# Surrogate-model predictions for possibly hypothetical materials (not calculations)

| formula | theory | remark | energy of formation [eV per atom] |
|---|---|---|---|
| amorphous Sn43Ti29Ga28 oxide | ML-r2SCAN+rVV10 | a learned potential made the glass | -2.27 |
| amorphous Ti51Hf19Te17Si13 oxide | ML-r2SCAN+rVV10 | a learned potential made the glass | -2.96 |
| amorphous Si43Ga31Ta26 oxide | ML-r2SCAN+rVV10 | a learned potential made the glass | -2.68 |
| a-Sr0.51B0.49O0.159N0.724 | ML-r2SCAN+rVV10 | a learned potential made the glass | -1.80 |
| amorphous 92.4HfO2-6.1TiO2-1.5Al2O3 (mol%) | ML-r2SCAN+rVV10 | a learned potential made the glass | -3.69 |
| amorphous Hf44Zr31Si12Y13 oxide | ML-r2SCAN+rVV10 | a learned potential made the glass | -3.64 |
| amorphous N90Zn10 oxynitride with 20% N | ML-r2SCAN+rVV10 | a learned potential made the glass | -1.01 |
| amorphous 68.4SiO2-26.3HfO2-5.3Y2O3 (mol%) | ML-r2SCAN+rVV10 | a learned potential made the glass | -3.21 |
| a-Ag72Te10Se18 | ML-r2SCAN+rVV10 | a learned potential made the glass | -0.02 |
| amorphous 86SrO-14TiO2 (mol%) | ML-r2SCAN+rVV10 | a learned potential made the glass | -3.07 |
| amorphous Si86Bi9Na5 oxide | ML-r2SCAN+rVV10 | a learned potential made the glass | -2.84 |
| Mo75B17Sr8 metallic glass | ML-r2SCAN | a learned potential made the glass | 0.26 |